crystal, symmetry, method, result
C2/m CuAl(001) on P4/mmm MnIr(110), -, ML-r²SCAN+rVV10, minimum atom–atom distance between film and substrate 2.4 Å
AlFe3Ta2Sb, Pnma, ML-r2SCAN, Debye temperature from the mean phonon frequency 402 K
Mg6PtGa2, P-62m, ML-r2SCAN, total magnetic moment per atom 0.00 Bohr magnetons per atom
ordered Mg0.5Zn0.5SnAs2, I-4, ML-r²SCAN+rVV10, zero-point energy 31 meV/atom